A fitted model's guesses for real and hypothetical materials

We ran ML-RPBE on a (010) slab of orthorhombic Ca1 Ge3 Nd1 (No. 63) and found that its E_ads(O) from RPBE is -0.7 eV.

When orthorhombic I1 P1 Zn2 (No. 51) is calculated with ML-HSE06+D3, the estimated band gap is 2.4 eV.

When Fm-3m Mg2Ge(110) on Fm-3m GeTe(100) is calculated with ML-r2SCAN+rVV10 (remark: this method failed a lab check), the work of interfacial separation is 0.9 J m⁻².

We ran ML-r2SCAN+rVV10 with HSE06 band edges on N substituting for Se (N_{Se}) in rhombohedral Mg1 Se2 Zn1 (No. 160) (remark: further charges may be stable) and found that its transition level ε(0/-1) measured from the VBM is 0.4 eV.

When amorphous aluminum lanthanum oxynitride (Al₀.₇₃La₀.₂₇O₀.₃₇₁N₀.₇₅₃) is calculated with ML-r2SCAN+rVV10 (remark: a learned potential made the glass), the formation energy per atom (E_form) is -2.0 eV atom⁻¹.

We ran ML-r2SCAN+rVV10 with HSE06 band edges on Mg substituting for Sc (Mg_{Sc}) in rhombohedral Bi1 Sc1 Te3 (No. 160) (growth conditions giving the lowest defect formation energy) (remark: further charges may be stable) and found that its ΔH_f (E_F = E_VBM + E_g/2) is -0.2 eV.

We ran ML-DFT-HSE06 on Sr2Mg2RuMnNb2O12 (Cc) and found that its estimated band gap is 1.8 eV.

When a Mo₂N contact on CdSe(101̄0) is calculated with ML-DFT-r2SCAN, the interfacial energy is 1.1 J m⁻².